crystalline Ti3HfN4 on amorphous Al2O3 with 4.5 O/nm² between them was studied in ML-r2SCAN (remark: a learned potential made the glass), where its unrelaxed interfacial separation energy per unit area equals 4.09 J m⁻².
largely disordered Ta3Ca on amorphous HfO2 was studied in ML-r2SCAN (remark: a learned potential made the glass; this method failed a lab check), where its effective work function (EWF) equals 3.44 eV.
gallium(II) sulfide (0001) [P63/mmc] on top of cadmium sulfide (110) [F-43m] was studied in ML-r2SCAN+rVV10 (remark: this method failed a lab check), where its work of separation per unit area equals 0.22 J m⁻².
Sodium vacancy hopping in tetragonal sodium yttrium sulfide [I-42d] (ion charge: 1, path: the easiest) was studied in ML-r2SCAN on a learned potential's paths, where its diffusion barrier equals 0.43 eV.
Within ML-r2SCAN with HSE06 band edges, the Ag3In/zinc oxide (10-10) contact (remark: this method failed a lab check) is found to have an electron injection barrier of 0.06 eV.
Within ML-DD-RSH-CAM, a Mg_Al center in rhombohedral aluminum(III) oxide [R-3c] (remark: further charges may be stable) is found to have a (0/+1) CTL above the VBM of 1.27 eV.
Within ML-r2SCAN, trigonal LiSb4Te4 [P-3m1] is found to have a bulk modulus B0 of 26.7 GPa.
Within ML-r2SCAN, monoclinic Pr2PN [P2/c] is found to have a CBM effective mass of 0.37 mₑ.